NbMnP (space group P-62m) / ML-DFT (r2SCAN) / predicted band gap Eg: 0.00 eV
In0.8W0.12Mg0.08O1.64 glass / ML-r2SCAN with HSE06's shift (remark: a learned potential made the glass; this method failed a lab check) / predicted Tauc gap: 2.93 eV
monolayer antimonene on ZrN(100) / ML-r2SCAN+rVV10 / work of separation without relaxation: 1.41 J m⁻²
Si22H12N4 (space group P-1) / ML-r2SCAN+rVV10 / conduction-band effective mass: 0.77 mₑ
P213 CoSi(110) on P63/mmc MoSe2(0001) / ML-r2SCAN+rVV10 (remark: this method failed a lab check) / work per unit area to separate the interface into two free surfaces: 0.51 J m⁻²
Nb(110) on Li2CO3(001) (zabuyelite structure) / ML-r2SCAN+rVV10 with HSE06 band edges / Schottky barrier height for electrons: 2.72 eV
Ti2Ni3Nb (space group P21/m) / ML-DFT (r2SCAN) / Drude plasma energy ħΩ_p: 2.73 eV
Al0.51Sn0.28Ca0.21O1.535 glass / ML-r2SCAN+rVV10 (remark: a learned potential made the glass) / elastic modulus (E): 119 GPa
Co3Ru (space group P-6m2), (20-25)-oriented surface / ML-DFT (r2SCAN) / work function Φ: 4.60 eV
R3m ZrCl2(0001) on P-43m Cu3VSe4(100) / ML-r2SCAN+rVV10 (remark: this method failed a lab check) / work per unit area to separate the interface into two free surfaces: 0.48 J m⁻²
Hf3Al9CoCu3 (space group P-3m1) / ML-DFT (r2SCAN) / Drude plasma energy ħΩ_p: 3.28 eV
gold monoselenide (AuSe) (space group C2/m) / ML-optB86b-vdW / ΔEf: -0.01 eV/atom
Ca3Ag2BrCl7 (space group Cmce), at 300 K / ML-DFT (r2SCAN) / lattice thermal conductivity without isotope scattering: 0.66 W/mK
WGeBi (space group P21/c), (100) surface / ML-BEEF-vdW, on RPBE's structures / E_ads of CO (BEEF-vdW): -0.76 eV
ScYNiAl (space group P4mm) / ML-DFT (r2SCAN) / incompressibility: 83 GPa
TmIrB (space group P21/c) / ML-DFT (r2SCAN) (remark: 4f levels left out) / predicted band gap Eg: 0.00 eV
Fm-3m NaF(100) deposited on I-43d Bi4Si3O12(100) / ML-r2SCAN+rVV10 with HSE06 band edges / valence band offset Ev(NaF) − Ev(Bi4Si3O12): -1.56 eV
Pt(111) on Y2O3(110) (bixbyite structure) / ML-r2SCAN+rVV10 with HSE06 band edges / Schottky barrier height for electrons: 3.10 eV
Ba2NiUO6 (space group Fm-3m) / ML-r2SCAN+U and PBEsol+U / clamped-ion dielectric permittivity ε(∞): 5.18
Nb4FePdS8 (space group P6322) / ML-DFT (r2SCAN) (remark: without LO-TO splitting) / ω_max(Γ): 404 cm^-1
CaMn2Co5 (space group P4/nmm) / ML-DFT (r2SCAN) / ΔEf: 0.03 eV/atom
film of YAs on Ga2AsSb(110) / ML-DFT (r2SCAN) / areal energy density of the interface: 0.74 J m⁻²
CaBe2P2 (space group Fddd), (001)-oriented surface / ML-r2SCAN+rVV10 / surface energy per unit area: 0.93 J m⁻²
Ge0.21Sb0.26Te0.25Se0.28 glass / ML-r2SCAN+rVV10 (remark: a learned potential made the glass) / elastic modulus (E): 22.8 GPa